Estimated by a model fitted to DFT

At the surrogate r²SCAN+rVV10 level, rhombohedral RbErS2(10-11) with a fcc Pd(100) overlayer (remark: this method failed a lab check: work of separation) shows a work of separation of 1.3 J/m². According to surrogate r²SCAN+rVV10, Fm-3m Ir(110) on I-42m Cu2ZnGeS4(110) (remark: this method failed a lab check: work of separation) has a work of separation of 2 J/m².